Machine-learning estimates, not calculations

surrogate HSE06 predicts that interstitial Na and a single Si atom replacing Al on neighbouring sites in α-Al2O3 (remark: shallow levels aren't counted) has a location of ε(-2/-4) above the valence band edge of 8.11 eV.

ML-estimated HSE06 gives a nearest-neighbor pair of a Cu atom at an interstitial site and a vacancy on the Al site in zinc-blende AlAs (space group F-43m) a complex binding energy for total charge +1 of 0.81 eV.

ML-predicted HSE06 gives As on S's site next to P on S's site in zinc-blende ZnS a binding energy of the 0 complex of 0.91 eV.

ML-HSE06 gives substitutional Re on the W site as a nearest neighbour of one Hf atom in place of a host W atom in tungstenite (WS2) (space group P63/mmc) (remark: shallow levels aren't counted) a ε(0/-1) above the valence band maximum of 0.13 eV.

ML-predicted HSE06 predicts that Li on the Hf sublattice next to As occupying one O site in HfZrO4 (space group Pc) (an ordered alloy) has an association energy for As_O(+5) + Li_Hf(-1) → As_O–Li_Hf(+4) of 5.38 eV.

ML-HSE06 predicts that the first-neighbour pair formed by Pt on the Si sublattice and the Pd_Si substitutional defect in c-Si has a pair binding energy (Pd_Si(-1) + Pt_Si(-1) → Pd_Si–Pt_Si(-2)) of 1.02 eV.

estimated HSE06 predicts that the P-on-Sc substitution next to a vacant Sc site in C-type Sc2O3 (remark: shallow levels aren't counted) has a transition level for +2/-1 relative to the VBM of 1.44 eV.

estimated HSE06 gives the interstitial Cd atom with charge +2 in cubic BN a migration enthalpy of 1.49 eV.